Surrogate-model predictions for possibly hypothetical materials

[an ML model of the study of adsorption in HSE06 (starting from r2SCAN's structures)] BaCoGe3 (I4mm), (110) face: H adsorption energy (HSE06) = -0.5 eV
[an ML model of the study of adsorption in HSE06 (starting from r2SCAN's structures)] Zr5Ge3N (P63/mcm), (10-10) surface: F adsorption energy (HSE06) = -2.3 eV
[ML-RPBE] ThHfZr4Ge2O16 (P2), (001) surface: energy of adsorption of CO (GGA-RPBE) = -0.4 eV
[an ML model of the study of adsorption in HSE06+D4 (starting from r2SCAN's structures)] Fe2Hf3O8 (C2/m), (100) face: H2O adsorption energy (HSE06+D4) = -1.0 eV